Cu3PSe4 (Pmn21), interstitial F by an ML model of the study of a defect (r²SCAN, against HSE06's band edges) (remark: further charges may be stable) → defect formation energy at mid-gap under the most favorable growth conditions 1.24 eV